Machine-learning estimates for materials that may not exist (not simulated directly)

* Mg4Se3S (space group Pmn2_1), As atom occupying a S lattice site (AsS), growth conditions most conducive to defect formation: ML-r2SCAN+rVV10 with HSE06 band edges (remark: further charges may be stable) formation energy for E_F in the middle of the band gap 1.0 eV
* KHf6C4O4 (space group P2_1/m): ML-r²SCAN shear modulus μ 64 GPa
* Y6GeTe3PS5 (space group C2/m): ML-r2SCAN+rVV10 plasma frequency 1.9 eV
* amorphous Se27As32Sb6S35: ML-r2SCAN+D3 (remark: a learned potential made the glass) predicted bandgap energy with band tails omitted 1.8 eV
* TmSc5N6 (space group C2/m), (131) surface, from the bulk band edges: ML-r²SCAN (remark: 4f levels left out) IP 3.7 eV
* InTiTaO6 (space group P312): ML-r²SCAN ε_s 39
* Ir (space group Im-3m), dilute Sr dopant: ML-r²SCAN enthalpy of dissolution of the solute from its elemental form 3.5 eV
* laurionite-type Pb(OH)I: ML-HSE predicted E_g 3.7 eV
* β-(InxGa1−x)2O3 (x = 0.125)/β-Al2O3 heterojunction, (010) orientation, at the in-plane lattice constant of β-Ga2O3: an ML model of a dielectric-dependent hybrid + spin-orbit coupling (remark: this method failed a lab check) ΔE_c (β-Al2O3 relative to β-In0.25Ga1.75O3) 2.3 eV
* MnTaO4 (space group Cmmm): ML-r²SCAN B_0 195 GPa
* Ta2O5–TeO2 glass (37 mol% Ta2O5, 63 mol% TeO2): ML-r2SCAN+rVV10 (remark: a learned potential made the glass) density 6.6 g/cm3
* (11-20) Bi2Sn3Se6 surface (space group R-3m): ML-r2SCAN+rVV10 IP 4.8 eV
* Ca3Al2O6 (space group I4/mmm): ML-r²SCAN B_0 147 GPa
* Cu2CdSiS4(010) contacted by LaCd(110): ML-r2SCAN+rVV10 with HSE06 band edges (remark: this method failed a lab check) Schottky barrier to the conduction band 0.7 eV
* KZnF3(100) deposited on Ho2O3(100): ML-r2SCAN+rVV10 with HSE06 band edges (remark: 4f levels left out) ΔE_v (KZnF3 relative to Ho2O3) -1.7 eV
* Co2As2O7 (space group P4_2/ncm): ML-r2SCAN+U heat of formation -1.4 eV atom⁻¹
* Ti3SiC2/Ga2AsP(001) contact: ML-r²SCAN interface energy E_int -0.9 J m-2
* (ZnF2)(IF5) (space group I4/m): ML-r2SCAN+rVV10 electron effective mass 1.7 m_e
* CoAl(110) on Mg2SiO4(100) (olivine structure): ML-r2SCAN+rVV10 (remark: this method failed a lab check) W_sep 0.9 J m-2
* Ge11Sb56Te9Se24 glass (at.%): ML-r2SCAN+rVV10 (remark: a learned potential made the glass) E 28 GPa
* SnO(001) deposited on TiO2(100) (P4_2/mnm): ML-r2SCAN+rVV10 with HSE06 band edges ΔE_v (SnO relative to TiO2) 2.9 eV
* Ga19Sb63Te18 glass (at.%): ML-r2SCAN with HSE06's shift (remark: a learned potential made the glass; this method failed a lab check) predicted Tauc optical gap 0.3 eV
* Y7InBTe5 (space group R-3m), neutral In vacancy, In-rich: ML-r2SCAN+rVV10 formation energy 2.1 eV
* V6Ni16Si7 (space group Fm-3m), (111) surface: ML-RPBE hydrogen adsorption energy calculated with the RPBE functional -0.8 eV